Approximate values: calculated results with some random noise added.

The metastable transition level below conduction band (-3/-4) obtained with approximate DFT-HSE06 for a pair made of substitutional carbon on the aluminum site and an oxygen interstitial in alpha-Al<sub>2</sub>O<sub>3</sub> (R-3c) is about 0.25 eV.
Result for Mg migration by the interstitial mechanism in SrTiO3 (I4/mcm, tetragonal, charge +2), approximate DFT-HSE06 level, migration barrier (in all three dimensions): about 0.15 eV.
For reference, the approximate DFT-HSE06 transition level below conduction band (+1/0) for N on O's site next to a vacancy of O in α-quartz SiO2 (P3221) (remark: N_O–v_O(+1) has rearranged away from the named sites; N_O–v_O(0) has rearranged away from the named sites) is 3.91 eV.
Applied to substitutional aluminum on the scandium site in cubic Sc<sub>2</sub>O<sub>3</sub> (Ia-3), approximate PBE0 gives the transition level above valence band (+1/0) as about 1.00 eV.
We report the approximate r2SCAN+rVV10 with HSE06 band edges conduction offset (film less substrate) for R-3 CaSnO<sub>3</sub> (01-12) on P2<sub>1</sub>/m V<sub>2</sub>O<sub>5</sub> (001) as 3.22 eV.
In the approximate DFT-HSE06 description of Sn migration by the interstitial mechanism in MgO (Fm-3m, rock-salt, charge +2), the migration barrier (in all three dimensions) is about 2.0 eV.
The approximate DFT-HSE06 data give the binding energy (positive if they attract) (Fermi level at the conduction band's bottom) for a pair made of substitutional boron on the gallium site and substitutional selenium on the arsenic site in GaAs as 0.12 eV.
